Values estimated by a neural network for known or invented materials (not calculations)

With ML-r2SCAN, we obtain for La2SrGaN (lanthanum strontium gallium nitride) [No. 13] an estimated band gap of 0.00 eV.
Calculations on GaSn3N5 (gallium tin nitride) [No. 194] with ML-r2SCAN yield an estimated band gap of 0.32 eV.